| crystal | space group | theory | result |
|---|---|---|---|
| MnCd2Ga2P4 (manganese cadmium gallium phosphide) | P222_1, No. 17 | ML-r2SCAN+rVV10 | magnetisation μ0M 0.000 T |
| MgTcO3 (magnesium technetium oxide) | R-3, No. 148 | ML-DFT-r2SCAN | band gap pressure coefficient -3 meV/GPa |